Machine-learning estimates, not calculations

When Ir(001) in contact with TiAl-ended Ti$_3$AlC(111) is calculated with ML-predicted r2SCAN+rVV10 (remark: this method has passed no lab check, and failed one on pairs that react), the W$_{sep}$ is 6.4 J/m². When NdGa$_2$(0001)/tetragonal HfO$_2$(001) is calculated with ML-predicted r2SCAN+rVV10 (remark: this method failed a lab check: work of separation), the W$_{sep}$ is 1.8 J/m².